La on c-BN(001) by ML-r²SCAN with HSE06 band edges (remark: this method failed a lab check) → Schottky barrier height for electrons 3.6 eV
TaB on top of GaN (0001) by ML-r²SCAN with HSE06 band edges (remark: this method failed a lab check) → Schottky barrier height for electrons 0.9 eV